Estimated by a model fitted to DFT

## film of I41/amd tungsten monoboride (001) on Pm-3m ZrRh3(100)
ML-predicted r²SCAN+rVV10 results
work of separation (WoS): 4.95 J/m^2

## film of Fddd titanium disilicide (111) on Im-3m niobium(110)
ML-predicted r²SCAN+rVV10 results
work of separation (WoS): 3.82 J/m^2